According to an ML model of a learned potential, a-GaAsTe (atomic ratio Ga:As:Te = 6:5:89) has a density of 5.72 g/cc.

According to an ML model of a learned potential, a-Si–Sc–La–O–N (16.9 at.% Si, 13.2 at.% Sc, 11.2 at.% La, 35.2 at.% O and 23.5 at.% N) has a density of 4.34 g/cc.

At the ML model of a learned potential level, a-Ge–Sr–O–N (23.4 at.% Ge, 15.6 at.% Sr, 57.9 at.% O and 3 at.% N) shows a density of 4.05 g/cc.

According to an ML model of a learned potential, a-Si–Ta–O–N (21.3 at.% Si, 12.5 at.% Ta, 51 at.% O and 15.2 at.% N) has a density of 4.38 g/cc.

At the ML model of a learned potential level, a-Si–Y–Ti–O (20.2 at.% Si, 13.1 at.% Y, 2.1 at.% Ti and 64.5 at.% O) shows a density of 3.43 g/cc.

At the ML model of a learned potential level, a-Al–La–Sc–O (18.4 at.% Al, 11.6 at.% La, 10 at.% Sc and 60 at.% O) shows a density of 4.36 g/cc.

According to an ML model of a learned potential, a-Si–La–O–N (25.3 at.% Si, 13.6 at.% La, 41.6 at.% O and 19.6 at.% N) has a density of 4.22 g/cc.

According to an ML model of a learned potential, a-Al–Ta–Si–Y–O (24.2 at.% Al, 6.2 at.% Ta, 4.4 at.% Si, 1.8 at.% Y and 63.4 at.% O) has a density of 4.05 g/cc.